Wherever a method is named below, the value is a machine-learned estimate of what it would give, not a calculation or measurement. Some random noise has been added.

In the ML-estimated r2SCAN+rVV10 description of In(101) on NiSi2(110) (fluorite structure) with S impurities at 4.9e14 cm⁻² where the two meet (remark: this method has passed no lab check, and failed one on pairs that react), the interfacial work of separation is about 0.9 J/m².
Property: solute segregation energy (energy with the dopant at its preferred interface site less that with it in the semiconductor); system: the Ni interstitial at the interface between Pd and Si(110) (remark: an idealized interface); ML-estimated r2SCAN value: about -1.69 eV.
For Cr(110) in contact with CrB-type YSi(111) across an interface containing 12.8 B atoms per square nanometre (remark: this method has passed no lab check, and failed one on pairs that react), the work of separation after relaxation expected from ML-estimated r2SCAN+rVV10 is 2.8 J/m².
For the interface segregation energy (referenced to the dopant inside the semiconductor, negative if the best interface site attracts it) of C on the Si sublattice where amorphous HfO2 meets Si3Ge(001) (remark: an idealized interface; a learned potential made the glass), ML-estimated r2SCAN yields -1.41 eV.
ML-estimated HSE06 predicts the pair binding energy (neutral charge states, negative if unbound) for rutile SnO2 with substitutional Pt on the Sn site sitting right next to the S_O substitutional defect to be about 1.2 eV.
Modelling As occupying one P site and As substituting for Ga in adjacent positions in the zinc-blende GaP lattice with ML-estimated HSE06, one finds that the binding energy (drop in energy from two distant neutral defects to one neutral pair) is 0.7 eV.
The ML-estimated r2SCAN prediction for the interfacial segregation energy (energy at the preferred interface site, taking the semiconductor interior as zero) of the Ti3Cu4 (relaxed from COD 1525233)/Si(001) heterointerface hosting B occupying one Si site (remark: an idealized interface) is about -1.3 eV.
We report the ML-estimated r2SCAN relaxed separation work (lower of the values for leaving the impurity on the film or on the substrate) for delafossite-type PdCoO2(01-12) coated with Pt(001), with C at 0.67 monolayer coverage at the boundary (remark: not checked against measurements) as 1.9 J/m².
ML-estimated HSE06 neutral-pair binding energy for one Br atom in place of a host As atom adjacent to an extra Mo atom between lattice sites in BAs (F-43m): about 1.50 eV.
